Provenance: each value below was estimated by a machine-learned model emulating the named method, and none was calculated or measured. Some random noise has been added.

At the ML-estimated r2SCAN level, the segregation energy (dopant energy at the best interface site minus that inside the semiconductor) for interstitial silver at the Si(001) face beneath a layer of EuSi2 (remark: an idealized interface) is -2.82 eV.
The ML-estimated HSE06 functional places the binding energy (positive if they attract) (between neutral defects) for a copper dopant on a beryllium site complexed with a tellurium dopant on an oxygen site in wurtzite beryllium oxide at 2.4 eV.
Note that the ML-estimated r2SCAN interfacial segregation energy (energy at the preferred interface site, taking the semiconductor interior as zero) for the HfSiO4/Si(001) heterointerface hosting nickel at an interstitial site (remark: an idealized interface; a learned potential made the glass) is 0.1 eV.
The ML-estimated HSE06 data give the binding energy (positive if they attract) (between neutral defects) for a Zn interstitial next to a La-on-Ge substitution in rutile GeO₂ as 3.93 eV.
For an interstitial ruthenium atom at the Si(110) face beneath a layer of Cu (remark: an idealized interface), the bulk-to-interface segregation energy at the ML-estimated r2SCAN level of theory is about -1.3 eV.
According to ML-estimated r2SCAN, the interface segregation energy (lowest-energy interface site minus semiconductor bulk site) for Ti3Au (relaxed from COD 1510314) on Si(001) with a single beryllium atom replacing Si at the interface (remark: an idealized interface) equals about -2.25 eV.
ML-estimated r2SCAN predicts the work of separation (relaxed separated slabs minus the joined interface, per unit area, with the impurity on its preferred side) for CuZn(110) on Sr2TiO4(001) with an amount of oxygen equivalent to 2/3 ML trapped beneath the film (remark: not checked against measurements) to be about 0.68 J m⁻².
